strontium indium silicide (Sr2InSi2) in C2/m, no. 12 was studied in ML-DFT (r2SCAN), where its interband ε2 (1.5 eV) equals 12.5.